Surrogate-model predictions

KAuO$_2$(010) [Pmmm] covered by SmRh(110) [Pm$\bar{3}$m] / ML-estimated r2SCAN+rVV10 (remark: this method failed a lab check: work of separation) / work of separation: 0.86 J/m²